Predictions of a model fitted to DFT for known or invented materials (not simulated directly)

| Crystal | Symmetry | System | Functional | Average electron effective mass [m0] |
|---|---|---|---|---|
| Na3BeB13N4 | P21/c, no. 14 | - | ML-r2SCAN | 0.49 |
| KRb2TlVFeO7 | P21/c | - | ML-r2SCAN | 1.24 |
| Ba2AlTiTe5 | Cmc21, no. 36 | - | ML-r2SCAN+rVV10 | 3.9 |
| CsAlO2 | Cmce, no. 64 | - | ML-r2SCAN | 0.39 |
| Fr4BaCa3Br12 | R-3 | - | ML-r2SCAN+rVV10 | 0.36 |
| SrYAgSeS2 | Cmcm, no. 63 | - | ML-r2SCAN | 0.86 |
| CaMg2Be3TeP2O14 | P-1, no. 2 | - | ML-r2SCAN | 2.39 |
| SrCaNBr | R3m, no. 160 | - | ML-r2SCAN+rVV10 | 0.57 |
| KPu(SO4)2 | P-1, no. 2 | - | ML-r2SCAN+U | 34 |
| Sn(SO4)2 | P1 | - | ML-r2SCAN+rVV10 | 0.71 |
| NiSi2N3 | Cmc21, no. 36 | - | ML-r2SCAN | 5.2 |
| Fr2Zn2Ni2P4S15 | P-1, no. 2 | carriers: electrons | ML-HSE06 with spin-orbit coupling where it matters, over all directions | 6.2 |
| CaBiO3 | R3, no. 146 | - | ML-r2SCAN+rVV10 | 2.63 |
| Ga2Si3As2S11 | Pc, no. 7 | - | ML-r2SCAN+rVV10 | 1.24 |
| Fr2Mn6MoO8F10 | I4mm | - | ML-r2SCAN+U | 2.04 |
| NaEuHICl | I-4, no. 82 | - | ML-r2SCAN | 0.72 |